{"formula": "In2MgSrO5", "sg": "P2_1/m", "xc": "ML-r2SCAN", "remark": "without LO-TO splitting", "ω_max(Γ) [cm⁻¹]": 644}
{"formula": "ZrTiCo4O4", "sg": "I4/mmm", "xc": "ML-r2SCAN", "remark": "without LO-TO splitting", "ω_max(Γ) [cm⁻¹]": 653}